Surrogate-model predictions for materials that may not exist (not first-principles results).

* Al2V2ZnCdF12 (space group P-1): ML-r²SCAN+U and HSE06 IIR of the strongest band 824 km/mol
* KPdAlS4 (space group I4/mcm): ML-r2SCAN IIR of the strongest band 854 km/mol
* cubic BaCr2O8Sr (space group #215): ML-r2SCAN IIR of the strongest band 4460 km/mol
* triclinic C16H12Br2N4Zn (space group #2): ML-r²SCAN+rVV10 and PBEsol IIR of the strongest band 597 km/mol
* rhombohedral Ba3MgO6Pt (space group #167): ML-r2SCAN IIR of the strongest band 1664 km/mol
* SrNiO2 (space group R-3m): ML-r²SCAN+U and HSE06 IIR of the strongest band 1235 km/mol
* monoclinic ThTe3 (thorium tritelluride) (space group #11): ML-r²SCAN+rVV10 and r²SCAN IIR of the strongest band 188 km/mol
* orthorhombic Ca2F2Se3Sn (space group #62): ML-r²SCAN+rVV10 and r²SCAN IIR of the strongest band 453 km/mol
* Zn4MnSe5 (space group Cm): ML-r²SCAN and PBEsol+U IIR of the strongest band 333 km/mol
* BaAl4Sb2O12 (space group I4/m): ML-r²SCAN+U and HSE06 IIR of the strongest band 2804 km/mol
* cubic Br2Hg3Se2 (space group #199): ML-r²SCAN+rVV10 and r²SCAN IIR of the strongest band 233 km/mol
* hexagonal Hf2N2S (space group #194): ML-r2SCAN IIR of the strongest band 4426 km/mol
* trigonal ClF7Sn4 (space group #164): ML-r²SCAN+rVV10 and r²SCAN IIR of the strongest band 1251 km/mol
* orthorhombic BiBr5FPTe (space group #62): ML-r²SCAN+rVV10 and r²SCAN IIR of the strongest band 601 km/mol
* monoclinic GeNi4Se9Si3Te3 (space group #12): ML-r²SCAN+rVV10 and r²SCAN IIR of the strongest band 640 km/mol
* trigonal Cl6GaLiMn (space group #163): ML-r²SCAN and HSE06 IIR of the strongest band 678 km/mol